Calculated results with some random noise added

At the approximate r2SCAN level, B diffusing interstitially in tetragonal tin monoxide [P4/nmm] (+1 charge state) (remark: r2SCAN's barrier changed by +0.57 eV from the smaller supercell to the larger, so it may not be converged in the cell's size) shows a migration barrier in the (0 0 1) plane of 1.3 eV.
At the approximate HSE06 level, V_O-mediated S_O diffusion in corundum alumina [R3̄c] (+2 charge state) shows a 3D migration barrier of 2.69 eV.
According to approximate HSE06, Al diffusing interstitially in zinc telluride (ZnTe) (+1 charge state) has a 3D migration barrier of 1.14 eV.
At the approximate r2SCAN level, V_Rh-mediated In_Rh diffusion in rhodium (Rh) shows a 3D migration barrier of 2.26 eV.